Estimates, from a fitted model

compound | ML-estimated enthalpy of formation [eV/atom]
Rb3AmI6, -1.62
NpGe2Pt2, -0.75
Np2S5, -1.55
diuranium trioxide (U2O3), -3.39
BaU3O5, -3.26
DyTh6Se3S9, -2.23
Np3Fe3Sb4O22, -2.14
Al4Th, -0.35
PuFe5, -0.03
strontium plutonate (SrPuO3), -3.45
NpTe2, -1.10
Ca7U3Ge6Ru2O32, -2.68
Rb2UGe4O12, -2.27